Predictions of a model fitted to DFT for possibly hypothetical materials (not calculations)

ML-DFT-r2SCAN predicts that tetragonal La$_2$MgCo$_2$ in P4/mbm, #127 has a plasma frequency of 1.8 eV.

ML-DFT-r2SCAN predicts that tetragonal Cu$_2$MgAl$_3$ in P4/mmm, #123 has a plasma frequency of 7.5 eV.

ML-DFT-r2SCAN predicts that ScNiSn in Pnma has a plasma frequency of 3.5 eV.

ML-DFT-r2SCAN gives tetragonal YGa$_2$Al$_2$ in I4/mmm, #139 a plasma frequency of 5.6 eV.

ML-DFT-r2SCAN gives orthorhombic MgScNi$_{12}$Au$_4$ in Cmmm, #65 a plasma frequency of 3.8 eV.

ML-DFT-r2SCAN gives TmNb2C2 in P1 a plasma frequency of 2.9 eV.

ML-r²SCAN+rVV10 predicts that orthorhombic Ba$_5$Sb$_2$Te in Cmcm, #63 has a plasma frequency of 0.7 eV.

ML-DFT-r2SCAN predicts that hexagonal YVZn$_{11}$ in P$\bar{6}$m2, #187 has a plasma frequency of 3.0 eV.

ML-DFT-r2SCAN predicts that cubic SrAl$_2$ in Fd$\bar{3}$m, #227 has a plasma frequency of 5.5 eV.

ML-DFT-r2SCAN gives tetragonal Ca$_2$Pd$_3$ZnGe$_4$ in P$\bar{4}$m2, #115 a plasma frequency of 5.3 eV.

ML-DFT-r2SCAN gives monoclinic PdIrZn$_4$ in C2/m, #12 a plasma frequency of 6.1 eV.

ML-DFT-r2SCAN predicts that tetragonal Cd$_3$Ag$_4$HgSb$_4$ in P4/nmm, #129 has a plasma frequency of 3.5 eV.

ML-DFT-r2SCAN predicts that rhombohedral BaCaCu$_4$Sn$_2$ in R$\bar{3}$m, #166 has a plasma frequency of 4.0 eV.

ML-DFT-r2SCAN predicts that TiNb11 in Cmmm has a plasma frequency of 6.3 eV.

ML-r²SCAN, from the Fermi surface predicts that Lu9V6C14 in C2/m has a mean plasma frequency of 2.0 eV.

ML-DFT-r2SCAN gives Pd2RuSb4 in C2/m a plasma frequency of 3.9 eV.

ML-r²SCAN+rVV10 gives triclinic NbNi$_4$Sb$_3$Rh$_2$ in P$\bar{1}$, #2 a plasma frequency of 2.6 eV.

ML-DFT-r2SCAN predicts that Bi2Pt4Co5 in Fdd2 has a plasma frequency of 3.1 eV.

ML-r²SCAN, from the Fermi surface predicts that monoclinic Y$_6$BiP$_2$S$_3$ in C2/m, #12 has a mean plasma frequency of 3.5 eV.

ML-DFT-r2SCAN predicts that Fe5GeAl2 in P4/mmm has a plasma frequency of 4.3 eV.

ML-DFT-r2SCAN predicts that tetragonal CaMg$_4$Ge$_2$Si in P4/mmm, #123 has a plasma frequency of 2.1 eV.

ML-DFT-r2SCAN predicts that NdScCu2Sb2SeO in P1 has a plasma frequency of 2.1 eV.

ML-DFT-r2SCAN predicts that BaMg3Zn2 in P6/mmm has a plasma frequency of 4.3 eV.

ML-DFT-r2SCAN predicts that orthorhombic WCrB$_4$ in Pbam, #55 has a plasma frequency of 2.6 eV.